Rough figures, taken from calculations and perturbed at random

approximate r2SCAN gives palladium diffusing interstitially in AlAs (space group #216) (zinc-blende, q=0) (remark: The lowest form's or the saddle's largest moves, in the smaller cell and then in HSE06, add up to over 0.8 Å, so HSE06's value is less sure) a 3D migration barrier of 0.65 eV.